Rough figures, taken from calculations and perturbed at random.

Approximate PBE0 predicts the (+2/+1) defect level above the top of the valence band for N on O's site next to interstitial Zn in wurtzite ZnO (P63mc) to be 0.4 eV.
Using approximate r2SCAN meta-GGA, we find that the (+1/0) defect level above the top of the valence band for substitutional N on the O site neighboring substitutional F on the O site in c-indium sesquioxide is 0.43 eV.
We consider C on N's site next to Ca on Ga's site in wurtzite GaN (P63mc), for which the approximate HSE06 hybrid DFT (-1/-2) defect level above the top of the valence band is about 2.86 eV.
Our approximate HSE06 hybrid DFT estimate of the (+3/+2) defect level above the top of the valence band for F on C's site next to vanadium (V, which isn't a vacancy) on Si's site in 4H-SiC (P63mc) is about -0.26 eV.
The approximate HSE06 hybrid DFT data give the acceptor ionization energy (0/-1) for Al on Si's site next to Pt on Si's site in diamond cubic Si (Fd-3m) as 0.28 eV.
The entry for substitutional N on the O site neighboring Ga on the Zn site in InGaZnO4 (indium gallium zinc oxide) (P2/m, an ordered alloy) (remark: Ga_Zn–N_O(+4) may not be converged) records the approximate PBE0 (+4/+1) defect level above the top of the valence band as 0.3 eV.
At the approximate PBE0 level, the (-1/-2) defect level above the top of the valence band for interstitial O in α-quartz SiO2 (P3221) is about 5.16 eV.
The approximate r2SCAN meta-GGA value of the (-1/-2) defect level above the top of the valence band for a vacancy of Al next to a vacancy of N in wurtzite AlN (P63mc) is about 1.9 eV.
We report the approximate PBE0 (+2/+1) defect level above the top of the valence band for substitutional Zr on the Hf site neighboring substitutional Sr on the Hf site in monoclinic hafnium dioxide (P2_1/c) (remark: the host may rearrange around Sr_Hf–Zr_Hf(+2); the host may rearrange around Sr_Hf–Zr_Hf(+1)) as about 0.9 eV.
Applied to substitutional La on the Al site neighboring substitutional Ge on the Al site in α-aluminium oxide (R-3c), approximate r2SCAN meta-GGA gives the (+2/+1) defect level above the top of the valence band as -0.14 eV.
Applied to the O vacancy neighboring substitutional N on the O site in cubic yttrium(III) oxide (remark: N_O–v_O(+6) has rearranged away from the named sites; N_O–v_O(+6) may not be converged; N_O–v_O(+5) may not be converged), approximate r2SCAN meta-GGA gives the (+6/+5) defect level above the top of the valence band as about -0.4 eV.
With exchange and correlation described by approximate r2SCAN meta-GGA, the acceptor ionization energy (0/-1) for a substitutional S dopant neighboring a substitutional Ge dopant in diamond (carbon) is about 4.41 eV.
For substitutional Mg on the Ga site neighboring substitutional Ca on the Ga site in wurtzite gallium(III) nitride (P6_3mc) (remark: the host may rearrange around Ca_Ga–Mg_Ga(+1)), we find the approximate HSE06 hybrid DFT (+1/0) defect level above the top of the valence band to be about 0.8 eV.
Applied to substitutional Ca on the Al site neighboring substitutional C on the Al site in α-aluminium oxide (R-3c), approximate r2SCAN meta-GGA gives the (-2/-3) defect level above the top of the valence band as 5.21 eV.
For a system consisting of the W vacancy neighboring the Se vacancy in 2H-tungsten(IV) selenide (remark: v_Se–v_W(-3) may not be converged; the host may rearrange around v_Se–v_W(-2)), the approximate HSE06 hybrid DFT (-2/-3) defect level above the top of the valence band is 1.50 eV.
We report the approximate r2SCAN meta-GGA (-3/-4) defect level above the top of the valence band for Li on Zn's site next to a vacancy of In in InGaZnO4 (P2/m, an ordered alloy) (remark: Li_Zn–v_In(-4) may not be converged; Li_Zn–v_In can rearrange into a lower defect) as about 1.66 eV.
For substitutional C on the Si site neighboring substitutional C on the Si site in beta-trisilicon tetranitride (remark: C_Si–C_Si(-4) may not be converged), we find the approximate r2SCAN meta-GGA (-2/-4) defect level above the top of the valence band to be 4.09 eV.
For the (+2/0) defect level above the top of the valence band of substitutional In on the Zn site neighboring substitutional Cl on the Se site in zincblende zinc(II) selenide, approximate HSE06 hybrid DFT yields about 1.90 eV.
